ML estimates for known or invented materials (not first-principles results)

[ML-r2SCAN] Ir4NiGa [No. 124]: mean sound speed = 2.99 km/s
[ML-r2SCAN] RhBi2 [No. 12]: mean sound speed = 1.55 km/s